Surrogate-model predictions

At the ML-r²SCAN+rVV10 level, FeNi3(110)/Nb3Si2(110) shows a work of separation of 5.15 J/m².
According to ML-r²SCAN+rVV10, Li(110)/RbF(100) (remark: this method failed a lab check: work of separation) has a work of separation of 0.41 J/m².
At the ML-r²SCAN+rVV10 level, Fm-3m NbN(100) on Pm-3m MgAu(111) shows a work of separation of 1.47 J/m².
According to ML-r²SCAN+rVV10, LaPt2(110)/CrB4(101) has a work of separation of 2.94 J/m².